Estimated by a model fitted to DFT

tetragonal AlGaAs2(100) [zincblende (110)] with a cubic Mo3Si(110) overlayer by ML-predicted r2SCAN+rVV10 (remark: this method failed a lab check: work of separation) → separation work 3 J/m2
F-43m GaSb(100) on P21/c NdSe2(100) by ML-predicted r2SCAN+rVV10 → separation work 0.8 J/m2
orthorhombic K2PtS2(011) with a cubic Ta(100) overlayer by ML-predicted r2SCAN+rVV10 (remark: this method failed a lab check: work of separation) → separation work 1.1 J/m2
orthorhombic BaPdS2(010) with a hexagonal V2AlC(10-10) overlayer by ML-predicted r2SCAN+rVV10 (remark: this method failed a lab check: work of separation) → separation work 1.1 J/m2
hexagonal WC(10-10) with a hexagonal TaGe2(10-10) overlayer by ML-predicted r2SCAN+rVV10 → separation work 3.3 J/m2
La(001)/GaPO4(01−12) interface by ML-predicted r2SCAN+rVV10 (remark: this method failed a lab check: a work of adhesion's change between two substrates) → ideal work of separation (W_sep) 2.2 J/m2
cubic HfIr3(111) with a cubic VIr3(111) overlayer by ML-predicted r2SCAN+rVV10 → separation work 6.3 J/m2
P63/mmc Tc(0001) on I4/mmm NbPd3(001) by ML-predicted r2SCAN+rVV10 → separation work 5.1 J/m2
orthorhombic BeO2H2(011) with a cubic Li(111) overlayer by ML-predicted r2SCAN+rVV10 (remark: this method failed a lab check: work of separation) → separation work 0.7 J/m2
I4/mmm ZrAl3(001) on I4/mmm Th2N2Te(101) by ML-predicted r2SCAN+rVV10 (remark: this method failed a lab check: work of separation) → separation work 1.1 J/m2
cubic ScSe(100) with a tetragonal Pd4Se(001) overlayer by ML-predicted r2SCAN+rVV10 → separation work 2.8 J/m2
P21/m Ir4Si5(100) on Fm-3m ZrO2(111) by ML-predicted r2SCAN+rVV10 (remark: this method failed a lab check: work of separation) → separation work 1.6 J/m2
cubic Ca(111) with a monoclinic TaSe3(001) overlayer by ML-predicted r2SCAN+rVV10 → separation work 2.2 J/m2
hexagonal BaAg5(10-10) with an orthorhombic PtSi(100) overlayer by ML-predicted r2SCAN+rVV10 → separation work 2.4 J/m2
Fm-3m CaF2(111) on Fm-3m HgF2(111) by ML-predicted r2SCAN+rVV10 → separation work 1.2 J/m2
cubic Na(110) with a hexagonal Ti2InN(10-10) overlayer by ML-predicted r2SCAN+rVV10 → separation work 0.8 J/m2
rhombohedral KPrS2(10-14) with a cubic GaSb(100) overlayer by ML-predicted r2SCAN+rVV10 → separation work 0.6 J/m2
Fm-3m Co(100) on P42/mnm CoGa3(001) by ML-predicted r2SCAN+rVV10 → separation work 3.4 J/m2
rhombohedral RbNdSe2(10-11) with a cubic Ni(111) overlayer by ML-predicted r2SCAN+rVV10 (remark: this method failed a lab check: work of separation) → separation work 1 J/m2
Pm-3m Mg3NF3(100) on F-43m GaSb(100) by ML-predicted r2SCAN+rVV10 → separation work 1 J/m2
monoclinic Co2Al9(001) with a cubic TmMg(110) overlayer by ML-predicted r2SCAN+rVV10 → separation work 2.8 J/m2
CoAl(110)/ThO2(110) interface by ML-predicted r2SCAN+rVV10 (remark: this method failed a lab check: a work of adhesion's change between two substrates) → ideal work of separation (W_sep) 1 J/m2
cubic AlP(110) with a cubic SmRh(110) overlayer by ML-predicted r2SCAN+rVV10 (remark: this method failed a lab check: work of separation) → separation work 1.9 J/m2
P213 FeSi(100) on F-43m ScNiBi(100) by ML-predicted r2SCAN+rVV10 → separation work 2.8 J/m2